Estimated by a model fitted to DFT

formula & symmetry & system & method & result \\
\hline
monoclinic HfO2 & P21/c & B_Hf-Nb_Hf pair & surrogate HSE06 & binding energy evaluated at the host's own trapped hole's level 0 eV \\
θ-Al2O3 & - & Cd_Al-Sr_Al pair & estimated HSE06 & pair binding energy at total charge +1 0.52 eV \\
4H-silicon carbide & - & pair made of a substitutional Sc impurity at the C site and a substitutional vanadium impurity at the C site & ML-DFT-HSE06 & binding energy Eb (Sc_{C}^{-} + vanadium_{C}^{+} -> (Sc_{C}–vanadium_{C})^{0}, positive if bound) 1.05 eV \\
β-Ga2O3 & C2/m & As_Ga-V_O pair & ML-HSE06 & pair binding energy at total charge 0 0.82 eV \\
germanium & - & first-neighbour pair formed by Ga substituting for Ge and one Zn atom in place of a host Ge atom & ML-HSE06 & binding energy in the neutral charge state -0.11 eV \\